Calculated results with some random noise added

With approximate HSE06, we obtain for interstitial H next to interstitial H in 3C-SiC in F-43m an E<sub>b</sub> for p-type limit, E<sub>F</sub> = E<sub>v</sub> (positive means attraction) of -0.38 eV.
Calculations on a nearest-neighbor V<sub>N</sub>–P<sub>N</sub> pair in wurtzite GaN with approximate HSE06 yield an E<sub>b</sub> for (P<sub>N</sub>-V<sub>N</sub>)<sup>+1</sup> from P<sub>N</sub><sup>0</sup> + V<sub>N</sub><sup>+1</sup> (positive means attraction) of 0.1 eV.